formula  space group  theory  mean imaginary part of the interband dielectric function from 800 to 2500 nm
Mg5Ni2  P63/mmc  ML-r²SCAN  44.1
PdPt2Rh  Cmmm  ML-r²SCAN  62.2
Ca2TaC9  P4/mmm  ML-r²SCAN  10.7
Ir5Zn4  I4/mmm  ML-r²SCAN  51.9
GdMgCo3Ni  R3m  ML-r²SCAN  42.1
PtZnGa2  Fm-3m  ML-r²SCAN  29.5
Ba2CaGe  P4/nmm  ML-r²SCAN  14.6
AlGa3La2  Fmmm  ML-r²SCAN  15.6
In8GaSn6  R-3  ML-r²SCAN  95.7
Au3Ca2CuGa4  P-4m2  ML-r²SCAN  38.0
BaCa  Cmcm  ML-r²SCAN  28.1
ScAg4Au  F-43m  ML-r²SCAN  42.6
Ba2IrNZn  P4/mmm  ML-r²SCAN  22.6
CuP4Zn2Sn  R-3m  ML-r²SCAN  15.1
Ir3La2Si  R-3m  ML-r²SCAN  37.0
Au7Cu26Ga2Mg2  C2/m  ML-r²SCAN  41.3
N2TaZn  P4/mmm  ML-r²SCAN  0.1
Cu3La4Rh  Pmm2  ML-r²SCAN  39.6
AuCo3Sc4  R-3m  ML-r²SCAN  15.0
SeTi2  P21/c  ML-r²SCAN  37.3
La5NiAg2  Pbam  ML-r²SCAN  46.1
AuPt  Cmmm  ML-r²SCAN  34.7
Au4GeSnSr2Zn2  Ima2  ML-r²SCAN  37.2
Ga3SnY4  Pmm2  ML-r²SCAN  21.7
As2Pd7Sb  I4/mmm  ML-r²SCAN  36.8
B4Co4ScY  P4/mmm  ML-r²SCAN  27.5
Sr2TlBr  P21/m  ML-r2SCAN+rVV10  14.9
CaPdSnZn2  I4mm  ML-r²SCAN  26.4
Cu3Ge4Mg  Pmma  ML-r²SCAN  54.8
In12La3Sr  P4/mmm  ML-r²SCAN  46.0
Y3GaAl3B2  P-62m  ML-r²SCAN  27.7
CaRu2Pt10  Cmcm  ML-r²SCAN  76.5